Crystal; Functional; Remark; Formation energy [eV/atom]
PbO-La₂O₃-TiO₂ glass (molar ratio 67.5:20.5:12); ML-r2SCAN+rVV10; a learned potential made the glass; -2.4
amorphous Zn83S9W8 oxide; ML-r2SCAN+rVV10; a learned potential made the glass; -1.8
non-crystalline Co₆₅Zn₃₅; ML-r2SCAN meta-GGA; a learned potential made the glass; 0.1
GeO₂-SiO₂-Ta₂O₅ glass (molar ratio 73.8:19.3:7); ML-r2SCAN+rVV10; a learned potential made the glass; -2.1